Approximate values: calculated results with some random noise added.

Density functional theory with approximate r²SCAN puts the segregation energy (from the interior of Si0.5Ge0.5) for As in place of Ge or Si at the interface of Si0.5Ge0.5 on Ge(001) (0.78×10¹⁴ per cm²) (remark: the alloy is an ordered stand-in) at about 0.04 eV.
When a film of trigonal Sb2Te(0001) on orthorhombic IrGe(101) is treated with approximate r2SCAN+rVV10, the work of separation is about 2.15 J/m².
What does approximate r2SCAN (Ansatz, on VASP's structure, force limit: 0.01) give for the shift of the electron barrier of Se_Si at the a-Ti0.50Si0.50/Si contact (plane 5, site 8, 4 Si neighbours, wide sample 1)? about -0.20 eV.
With exchange and correlation described by approximate HSE06 + SOC, the electron barrier from the first layer into the second for the Al0.25Ga0.75As0.5Sb0.5–Al0.6875Ga0.3125As0.8125Sb0.1875 heterointerface, pseudomorphic on In0.875Ga0.125P(110) is 0.03 eV.
The approximate HSE functional places the binding energy (positive if they attract) (between neutral defects) for a defect pair of Cd incorporated on the Ga sublattice and an interstitial F atom in hexagonal GaN (remark: Cd_Ga–F_i can rearrange into a lower defect; F_i can rearrange into a lower defect) at 0.70 eV.
Next is the crystalline TiC–amorphous HfO2 interface, interfacial oxygen 4.5 nm⁻² (remark: a learned potential made the glass), where approximate r²SCAN puts the unrelaxed work of separation at 4.26 J/m².
In the approximate r2SCAN+rVV10 with HSE06 band edges description of the tetragonal PbClF(001)/orthorhombic SrZrO3(010) interface, the valence offset (film less substrate) is -1.17 eV.
For monolayer PtTe2 stacked on monolayer MoTe2, the approximate r2SCAN+rVV10 with HSE06 band edges electron barrier from the lower sheet into the upper is about -0.39 eV.
As for a defect pair of Si incorporated on the Ga sublattice and Si incorporated on the Ga sublattice in indium gallium zinc oxide InGaZnO4 (P2/m, atomically ordered alloy), the binding energy (positive if they attract) (between neutral defects) with approximate HSE comes out at about 0.00 eV.
At the approximate HSE level, the metastable transition level below conduction band (+2/+1) for a defect pair of P incorporated on the Si sublattice and an interstitial H atom in 4H-SiC is 1.48 eV.
At the approximate HSE level, the binding energy (positive if they attract) (Fermi level at mid-gap) for a defect pair of O incorporated on the P sublattice and a vacant P site in zinc-blende GaP (F-43m) (remark: the host may rearrange around O_P–v_P(0); O_P–v_P can rearrange into a lower defect; v_P can rearrange into a lower defect) is 0.93 eV.
The approximate HSE06 + SOC hole barrier from the first layer into the second for In0.75Al0.25As0.9375P0.0625/In0.4375Al0.5625As on InP(001) is 0.4 eV.
Checked the approximate HSE transition level below conduction band (+1/0) for a defect pair of Sc incorporated on the Hf sublattice and Si incorporated on the Hf sublattice in hafnium oxide HfO2 (Pca21) (remark: the host may rearrange around Sc_Hf–Si_Hf(+1)) and got about 6.1 eV.
